Surrogate-model predictions

crystal, theory, remark, work of separation [J m⁻²]
fluorite-type PtIn2(110)/MgCu2-type NdPt2(110) interface, surrogate r²SCAN+rVV10, -, 2.4
C40-structured NbSi2(11−21) with a Cr(110) overlayer, surrogate r²SCAN+rVV10, "this method has passed no lab check, and failed one on pairs that react", 4
monoclinic Nb2Se(001)/tetragonal Ag4SiO4(111) interface, surrogate r²SCAN+rVV10, this method failed a lab check: work of separation, 1.5
cubic LaSn3(100)/body-centered cubic Mo(100) interface, surrogate r²SCAN+rVV10, -, 3.2